tetragonal WSi2(001)/SiO2(001) (P41212) contact by ML-r2SCAN+rVV10 with HSE06 band edges (remark: this method failed a lab check) -> barrier height Φ_Bn 3.28 eV
CsCl-type PrHg(110)/cubic PbS(100) contact by ML-r2SCAN+rVV10 with HSE06 band edges (remark: this method failed a lab check; 4f levels left out) -> barrier height Φ_Bn -0.25 eV
Fd-3m LaPt2(110) on R3m Sb2TeSe2(0001) by ML-r2SCAN+rVV10 with HSE06 band edges (remark: this method failed a lab check) -> barrier height Φ_Bn -0.08 eV
cubic Ca(100)/α-Li3N(10-10) contact by ML-r2SCAN+rVV10 with HSE06 band edges (remark: this method failed a lab check) -> barrier height Φ_Bn 0.07 eV
P4/mmm TiAl(110) on Pnma MoO3(100) by ML-r2SCAN+rVV10 with HSE06 band edges (remark: this method failed a lab check) -> barrier height Φ_Bn 0.13 eV
fcc Pt(110)/chalcopyrite AgGaTe2(101) contact by ML-r2SCAN+rVV10 with HSE06 band edges (remark: this method failed a lab check) -> barrier height Φ_Bn 0.70 eV
monoclinic TaSb2(001)/orthorhombic CaTiO3(010) contact by ML-r2SCAN+rVV10 with HSE06 band edges (remark: this method failed a lab check) -> barrier height Φ_Bn 0.24 eV
C15 YNi2(111)/rhombohedral LaAlO3(10-14) contact by ML-r2SCAN+rVV10 with HSE06 band edges (remark: this method failed a lab check) -> barrier height Φ_Bn 1.04 eV